Surrogate-model predictions

compound  space group  case  theory  remark  result
zinc-blende SiC  -  beryllium dopant on a silicon site next to an antimony dopant on a silicon site  estimated HSE06 hybrid DFT  shallow levels aren't counted  transition level ε(0/-) measured from the VBM 0.81 eV
anatase TiO2  I41/amd  Cl on O's site next to Sc on Ti's site  ML-estimated HSE06 hybrid DFT  -  E_bind (positive if bound) for (Cl_O-Sc_Ti)^× formed from Cl_O^• + Sc_Ti′ 0.13 eV
β-Si3N4  -  rhenium dopant on a silicon site next to a tin dopant on a silicon site  estimated HSE06 hybrid DFT  -  E_bind (positive if bound) for (Re_Si-Sn_Si)′′′ formed from Re_Si′ + Sn_Si′′ -0.29 eV
fluorite CaF2  -  titanium dopant on a calcium site next to a manganese interstitial  ML-predicted HSE06 hybrid DFT  -  E_bind (positive if bound) for (Ti_Ca-Mn_i)^•• formed from Ti_Ca^• + Mn_i^• 0.42 eV